Wherever a method is named below, the value is a machine-learned estimate of what it would give, not a calculation or measurement. Some random noise has been added.

Here the complex binding energy (sum of the two neutral formation energies minus that of the neutral pair) for the Cl_i defect directly beside C on the Zn sublattice in ZnO is given by ML-HSE06 as 4.40 eV.
Applied to the N monovacancy paired with Al at an interstitial site at nearest-neighbour distance in orthorhombic Si2N2O, ML-HSE06 gives the binding energy (cost of moving the two defects far apart, all species neutral) as about 3.7 eV.
The value we adopt for the ML-HSE06 binding energy (neutral pair relative to its separate neutral parts, positive if bound) of Y2O3 (Ia-3) with an interstitial S atom sitting right next to a single Ru interstitial is 4.03 eV.
Evaluating the pairwise binding energy for the first-neighbour pair formed by a single H interstitial and Be substituting for Cu in Cu2O (remark: all defects neutral) with ML-HSE06 gives 1.9 eV.
ML-HSE06 defect-pair binding energy (all species neutral, positive for attraction) for one Y atom in place of a host In atom in the first coordination shell of the Au_i defect in zinc-blende InP: 0.4 eV.
Going by ML-HSE06, the binding energy (neutral pair relative to its separate neutral parts, positive if bound) for the 1NN complex of the V_B defect with the Al_B substitutional defect in bulk hexagonal BN should be 3.0 eV.
In ML-HSE06, the binding energy associated with a complex of P on the O sublattice and Sn substituting for Zr at nearest-neighbour separation in ZrSiO4 (remark: all defects neutral) is 0.52 eV.
For an interstitial Ni atom and Cd on the Al sublattice side by side in zinc-blende AlAs (remark: all defects neutral), ML-HSE06 gives the pair binding energy as about 1.76 eV.
Checked the ML-HSE06 pair binding energy for the Zn_Si substitutional defect next to an empty O lattice site in HfSiO4 (I41/amd) (remark: all defects neutral) and got 6.3 eV.
The ML-HSE06 prediction for the neutral complex binding energy of a pair of adjacent defects in MgO comprising one Cr atom in an interstitial position and Sc on the Mg sublattice is 1.6 eV.
If you need the neutral-pair binding energy for the 1NN complex of the Al_La substitutional defect with the Te_O substitutional defect in hexagonal La2O3, ML-HSE06 gives 1.5 eV.
Density functional theory with ML-HSE06 puts the binding energy for Sr at a site normally held by Ti adjacent to the B_Ti substitutional defect in rutile TiO2 (remark: all defects neutral) at 0.51 eV.
System: Na at an interstitial site paired with Ge on the Be sublattice at nearest-neighbour distance in BeO (P63mc); functional: ML-HSE06; pair stabilization energy (energy saved by combining two neutral defects into a neutral complex): 0.1 eV.
Going by ML-HSE06, the binding energy (energy released when two neutral defects form a neutral pair) for N substituting for S as a nearest neighbour of the W monovacancy in WS2 (P63/mmc) should be -0.1 eV.
Evaluating the defect-pair binding energy (all species neutral, positive for attraction) for wurtzite ZnO containing an interstitial Li atom and an extra Ni atom between lattice sites as nearest neighbours with ML-HSE06 gives about 1.0 eV.
